Estimated by a model fitted to DFT

formula & method & remark & work of separation [J m-2] \\
\hline
P63/mmc V2AlC(0001) on Fm-3m Pt(100) & surrogate r²SCAN+rVV10 & - & 6.39 \\
Pnma Co$_2$Si(001)/P3$_1$21 GeO$_2$(10$\bar{1}$1) stack & surrogate r²SCAN+rVV10 & this method failed a lab check: work of separation & 2.14 \\